* Ti4Mn4Si7 (I4/mmm): ML-r²SCAN ω<sub>p</sub> 1.7 eV